Values estimated by a neural network for known or invented materials (not simulated directly).

| Crystal | Space group | Method | Predicted band gap [eV] |
|---|---|---|---|
| As8 Ba1 F6 Mo1 O12 | P2/m | ML-HSE06 | 2.44 |
| Zr2Si3Ge3O13 | R-3c | ML-DD-r2SCANH with spin-orbit coupling | 6.00 |
| La2 O9 Si1 Ti2 | P21/c | ML-HSE06 | 4.55 |
| Mg3Mn3N5 (magnesium manganese nitride) | P-1 | ML-HSE06 | 1.10 |
| Ba3 Nb32 O56 Si1 | Pm | ML-HSE06 | 0.86 |
| cubic LaMn7O12 | - | ML-HSE06 | 0.00 |
| intermetallic GdNiBi | F-43m | ML-HSE06 | 0.36 |
| BaAlZnClOF4 | P-1 | ML-HSE06 | 6.17 |